Estimates for ideal, clean interfaces

Formula & Functional & Remark & Work of separation [J/m²] \\
\hline
Cu(111) deposited on Fe2B(101) & ML-predicted r2SCAN+rVV10 & - & 3.14 \\
Nb3Sn(110) deposited on KCl(100) & ML-predicted r2SCAN+rVV10 & this method failed a lab check: work of separation & 0.77 \\
Sb(0001)/scheelite-structured BaWO4(101) interface & ML-predicted r2SCAN+rVV10 & this method failed a lab check: a work of adhesion's change between two substrates & 0.25 \\
P6222 TaGe2(0001) on R-3c CaCO3(0001) & ML-predicted r2SCAN+rVV10 & this method failed a lab check: work of separation & 0.93 \\
Sr(001)/anti-CdI2-structured Nb2C(01−11) interface & ML-predicted r2SCAN+rVV10 & this method has passed no lab check, and failed one on pairs that react & 1.64 \\
Al(111) deposited on ZrSe3(001) & ML-predicted r2SCAN+rVV10 & this method failed a lab check: work of separation & 0.72 \\
VIr3(100) deposited on PtGe2(110) & ML-predicted r2SCAN+rVV10 & - & 4 \\
Fm-3m Cu(110) on Fm-3m Ag(110) & ML-predicted r2SCAN+rVV10 & - & 2.36 \\
R-3 ZnTiO3(0001) on I-42d SiO2(101) & ML-predicted r2SCAN+rVV10 & - & 1.73 \\
Mg(0001) deposited on ErMg(111) & ML-predicted r2SCAN+rVV10 & - & 1.7 \\
YPt2(111) deposited on TlSbTe2(0001) & ML-predicted r2SCAN+rVV10 & this method failed a lab check: work of separation & 1.27 \\
P4/nmm InBi(001) on Pm-3m TaIr3(100) & ML-predicted r2SCAN+rVV10 & - & 2.95 \\
CoSi2(110) deposited on PrH2(110) & ML-predicted r2SCAN+rVV10 & - & 2.75 \\
FePt(001) deposited on PdHg(111) & ML-predicted r2SCAN+rVV10 & - & 3.54 \\
LaZn5(10-10) deposited on Ta3B2(111) & ML-predicted r2SCAN+rVV10 & - & 3.87 \\
Th3N4(01-15) deposited on CoF2(100) & ML-predicted r2SCAN+rVV10 & - & 1.88 \\
P-6m2 MoC(10-10) on Fm-3m BaO(100) & ML-predicted r2SCAN+rVV10 & this method failed a lab check: work of separation & 0.78 \\
SnS(100) deposited on MgH2(101) & ML-predicted r2SCAN+rVV10 & - & 0.31 \\
K(100) deposited on LaRh2(100) & ML-predicted r2SCAN+rVV10 & - & 1.12 \\
LaCu2(0001) deposited on Ti3O(0001) & ML-predicted r2SCAN+rVV10 & - & 3.61 \\
TiTc(110) deposited on InTe(111) & ML-predicted r2SCAN+rVV10 & - & 2.19 \\
P6/mmm TiB2(0001) on P-3m1 Mg3Sb2(0001) & ML-predicted r2SCAN+rVV10 & this method failed a lab check: work of separation & 2.83 \\
Pt(100) deposited on CuAl2(101) & ML-predicted r2SCAN+rVV10 & - & 4.98 \\
Ir(111)/fluorite-structured CdF2(110) interface & ML-predicted r2SCAN+rVV10 & this method failed a lab check: a work of adhesion's change between two substrates & 1.08 \\
TaGe2(0001) deposited on GeS(100) & ML-predicted r2SCAN+rVV10 & this method failed a lab check: work of separation & 1.26 \\
I4/mcm Fe2B(101) on I4/mmm Sr4P2O(110) & ML-predicted r2SCAN+rVV10 & this method failed a lab check: work of separation & 1.08 \\
Imma Ca3GeO(110) on Pbam Pb3O4(110) & ML-predicted r2SCAN+rVV10 & - & 2.1 \\
P6/mmm TaB2(0001) on Fm-3m SrF2(111) & ML-predicted r2SCAN+rVV10 & this method failed a lab check: work of separation & 0.63 \\
HfTe3(001) deposited on CuSbS2(001) & ML-predicted r2SCAN+rVV10 & this method failed a lab check: work of separation & 0.48 \\
SrMg2N2(10-11) deposited on SrMg2As2(10-11) & ML-predicted r2SCAN+rVV10 & - & 0.93 \\
Mo(111) deposited on ZrNi3(0001) & ML-predicted r2SCAN+rVV10 & - & 3.88 \\
Cr3Si(110) deposited on GeS(100) & ML-predicted r2SCAN+rVV10 & this method failed a lab check: work of separation & 3.44 \\